* crystalline W3TaN4 on amorphous HfO2 with 7 O/nm² between them: ML-DFT (r2SCAN) (remark: a learned potential made the glass; this method failed a lab check) effective work function 5.16 eV